* Hf2ScTaSn3 (P6mm): ML-r²SCAN, quasi-harmonic to first order mean linear thermal expansion coefficient at 300 K from r2SCAN 8.7 10⁻⁶/K
* MoNiCu6Rb4O8 (C2): ML-r²SCAN+U average linear thermal expansion coefficient at 300 K 17.4 10⁻⁶/K
* Hf4NS5 (C2): ML-r2SCAN meta-GGA average linear thermal expansion coefficient at 300 K 8.2 10⁻⁶/K
* ZnTi2B2 (P-6m2): ML-r²SCAN, quasi-harmonic to first order mean linear thermal expansion coefficient at 300 K from r2SCAN 8.4 10⁻⁶/K
* Na2FrAsS4 (I-42m): ML-r²SCAN+rVV10, quasi-harmonic to first order mean linear thermal expansion coefficient at 300 K from r2SCAN 26.9 10⁻⁶/K
* BiScYO (P4/nmm): ML-r2SCAN meta-GGA average linear thermal expansion coefficient at 300 K 12.5 10⁻⁶/K
* Be4In2Si2O11 (P-1): ML-r²SCAN, quasi-harmonic to first order mean linear thermal expansion coefficient at 300 K from r2SCAN 4.5 10⁻⁶/K
* orthorhombic AlDyO3: ML-r²SCAN, quasi-harmonic to first order mean linear thermal expansion coefficient at 300 K from r2SCAN 6.7 10⁻⁶/K
* ZnInSi (C2/c): ML-r2SCAN meta-GGA average linear thermal expansion coefficient at 300 K 17.8 10⁻⁶/K
* AcSb3Te6 (R-3m): ML-r²SCAN+rVV10 average linear thermal expansion coefficient at 300 K 14.2 10⁻⁶/K
* Nb3S (Pm-3n): ML-r2SCAN meta-GGA average linear thermal expansion coefficient at 300 K 7.6 10⁻⁶/K
* P2Se2O9 (P-1): ML-r2SCAN meta-GGA average linear thermal expansion coefficient at 300 K 15.2 10⁻⁶/K
* ordered Rb2Ge1.5Si0.5Te3 (P21): ML-r²SCAN+rVV10, quasi-harmonic to first order mean linear thermal expansion coefficient at 300 K from r2SCAN 26.4 10⁻⁶/K
* ZnTl6Cs6O10 (Pmn21): ML-r²SCAN, quasi-harmonic to first order mean linear thermal expansion coefficient at 300 K from r2SCAN 17.2 10⁻⁶/K
* Zr2Nd2O7 (Fd-3m): ML-r²SCAN, quasi-harmonic to first order mean linear thermal expansion coefficient at 300 K from r2SCAN 10.8 10⁻⁶/K
* Ga6Mo5 (P-1): ML-r2SCAN meta-GGA average linear thermal expansion coefficient at 300 K 9.6 10⁻⁶/K
* V3InC (Pm-3m): ML-r2SCAN meta-GGA average linear thermal expansion coefficient at 300 K 7.4 10⁻⁶/K
* Ag2Y6N (Fd-3m): ML-r²SCAN, quasi-harmonic to first order mean linear thermal expansion coefficient at 300 K from r2SCAN 10.5 10⁻⁶/K
* Cs6Zr3Se10 (R-3m): ML-r²SCAN+rVV10, quasi-harmonic to first order mean linear thermal expansion coefficient at 300 K from r2SCAN 21.3 10⁻⁶/K
* Sc4Tl3In9O24 (C2): ML-r2SCAN meta-GGA average linear thermal expansion coefficient at 300 K 6.7 10⁻⁶/K
* PbSc2O4 (Ama2): ML-r²SCAN, quasi-harmonic to first order mean linear thermal expansion coefficient at 300 K from r2SCAN 7.5 10⁻⁶/K
* LiCu3Ge (P21/m): ML-r²SCAN, quasi-harmonic to first order mean linear thermal expansion coefficient at 300 K from r2SCAN 22.0 10⁻⁶/K
* MnGa2O4 (Fd-3m): ML-r²SCAN+U average linear thermal expansion coefficient at 300 K 6.5 10⁻⁶/K
* Pt7Pd6Ni8Ta6 (Pnma): ML-r²SCAN, quasi-harmonic to first order mean linear thermal expansion coefficient at 300 K from r2SCAN 8.8 10⁻⁶/K